These notes report only estimates from a machine-learned model of what the named methods would give, not calculations or measurements. Some random noise has been added.

Evaluating the interface segregation energy (referenced to the dopant inside the semiconductor, negative if the best interface site attracts it) for the Se-on-Si substitution sitting between the amorphous SiO1.22N0.52 film and the Si(001) surface (remark: an idealized interface; a learned potential made the glass) with surrogate r2SCAN gives -0.5 eV.
For the Al3V complex in silicon with the Zr interstitial attached, the surrogate HSE06 interstitial binding energy (relative to the existing neutral cluster and a distant neutral interstitial, positive if bound) is about 2.1 eV.
The surrogate HSE06 result for the neutral-pair binding energy (positive when the pair is more stable than its separate neutral parts) of wurtzite ZnO with H at an interstitial site sitting right next to Mn at an interstitial site is 1.5 eV.
Evaluating the binding energy (neutral pair relative to its separate neutral parts, positive if bound) for a single Zn atom replacing Si next to Al at an interstitial site in SiGe, ordered as zinc blende (the real alloy is random) with surrogate HSE06 gives 2.1 eV.
